Neural-network predictions (not simulated directly)

compound  space group  theory  result
monoclinic Ca4 O9 Pd1 Rh1 Ta1  C2/m  ML-r2SCAN shifted to the HSE06 gap  real refractive index (589 nm) 2.25
trigonal Ga3 Ge2 Se5 Y1  P-3  ML-r2SCAN+rVV10  F_vib including zero-point energy at 50 K 25.6 meV/atom
Fm-3m TbAs(100) on R-3m HgIn(01-12)  -  ML-r2SCAN+rVV10  work function difference (film minus the substrate) -0.03 eV
triclinic Ho5 Pt2 Te2  P-1  ML-r²SCAN  optical reflectivity R at 650 nm 39.0 %